Learned estimates of DFT results for real and hypothetical materials (not simulated directly):

Ba$_{3}$TlAs$_{3}$ (space group Cmce, No. 64) | ML-r²SCAN+rVV10 | conduction-band effective mass 0.58 m_0
P-6c2 BaTiSi3O9(0001) on P42/nmc HfO2(100) | ML-r²SCAN+rVV10 with HSE06 band edges | barrier height for holes going from BaTiSi$_{3}$O$_{9}$ to HfO$_{2}$ 0.05 eV
β-Al$_{0.5}$In$_{0.25}$Ga$_{1.25}$O$_{3}$/β-Al$_{0.5}$In$_{0.5}$GaO$_{3}$ heterojunction on a (010) β-Al$_{0.25}$Ga$_{1.75}$O$_{3}$ substrate | an ML model of a dielectric-dependent hybrid + SOC (remark: this method failed a lab check) | barrier height for electrons going from β-Al$_{0.5}$In$_{0.25}$Ga$_{1.25}$O$_{3}$ to β-Al$_{0.5}$In$_{0.5}$GaO$_{3}$ -0.36 eV
potassium trichloronickelate(II) (KNiCl$_{3}$) (space group P6$_{3}$cm, No. 185) | ML-r²SCAN+U+rVV10 and HSE06 | static dielectric constant 6.9
Ca$_{2}$Zr$_{7}$O$_{16}$ (space group R$\bar{3}$, No. 148), calcium on the zirconium site, under the most favorable growth conditions for the defect | ML-r²SCAN with HSE06 band edges (remark: further charges may be stable) | E$_{form}$ (E$_{F}$ at midgap) 0.19 eV
LaGeTe$_{4}$ (space group Cmc2$_{1}$, No. 36) | ML-HSE06+D3 | predicted band gap 0.00 eV
Y$_{4}$V$_{2}$NiPd$_{14}$ (space group Cmc2$_{1}$, No. 36) | ML-r2SCAN meta-GGA | bulk modulus B$_{0}$ 141 GPa
MnW6ReSe16 (space group Amm2) | ML-r²SCAN+rVV10 | formation energy -0.55 eV per atom
amorphous TeO$_{2}$-Ta$_{2}$O$_{5}$-Bi$_{2}$O$_{3}$ (molar ratio 71.8:21.2:7.1) | ML-r²SCAN+rVV10 (remark: a learned potential made the glass) | mass density (ρ) 6.53 g cm⁻³
Cs2Gd3CrO7 (space group Pnma) | ML-r2SCAN meta-GGA | predicted band gap 2.37 eV
La2Mn2O3Se2 (space group I4/mmm) | ML-r²SCAN+U (remark: without LO-TO splitting) | top zone-centre optical mode 471 cm⁻¹
AlP(110) contacted by LaZn | ML-r2SCAN meta-GGA | interfacial energy -0.96 J/m²
Ge$_{16}$PdHf$_{15}$O$_{48}$ (space group R3, No. 146) | ML-HSE06 hybrid DFT | predicted band gap 2.39 eV
single-layer SnS$_{2}$ contacted by Os(10$\bar{1}$0) | ML-r²SCAN+rVV10 with HSE06 band edges (remark: this method failed a lab check) | n-type Schottky barrier 0.84 eV
Sb(0001)/NiGe(001) junction | ML-r²SCAN+rVV10 (remark: this method failed a lab check) | interfacial work of separation 1.05 J/m²
Hg$_{0.5625}$Mg$_{0.4375}$S$_{0.5625}$Te$_{0.4375}$/ZnCdSe (56.25% Zn) heterojunction on a (001) GaP$_{0.3125}$Sb$_{0.6875}$ substrate | ML-HSE06 + SOC (remark: this method failed a lab check) | barrier height for holes going from Hg$_{0.5625}$Mg$_{0.4375}$S$_{0.5625}$Te$_{0.4375}$ to Zn$_{0.5625}$Cd$_{0.4375}$Se 0.46 eV
W3Te3Se2S (space group R-3m) | ML-r²SCAN+rVV10 | conduction-band effective mass 0.44 m_0
Pt2TiSi (space group Pmn21) | ML-r2SCAN meta-GGA | bulk modulus B$_{0}$ 210 GPa
ScNiPdPt (space group Pmmm, No. 47) | ML-r2SCAN meta-GGA | formation energy -0.81 eV per atom
TiCoSb(100) grown on Ge(110) | ML-r²SCAN+rVV10 with HSE06 band edges | barrier height for holes going from TiCoSb to Ge -0.87 eV
CuPd(110) on AlF3(11−20) (rhombohedral trifluoride structure) | ML-r²SCAN+rVV10 with HSE06 band edges | n-type Schottky barrier 1.88 eV
Ag$_{3}$TaSe$_{4}$ (space group P$\bar{4}$3m, No. 215), vacant selenium site | ML-r²SCAN+rVV10 with HSE06 band edges (remark: further charges may be stable) | (+/0) charge transition level above the VBM 0.01 eV
K$_{3}$CaIrO$_{6}$ (space group R$\bar{3}$c, No. 167) | ML-r2SCAN meta-GGA | formation energy -1.65 eV per atom
PdCrS$_{2}$ (space group P6$_{3}$/mmc, No. 194), (10$\bar{1}$3)-oriented surface | an ML model of the study of adsorption in HSE06+D4 (starting from r²SCAN's structures) | H adsorption energy (HSE06+D4) -0.33 eV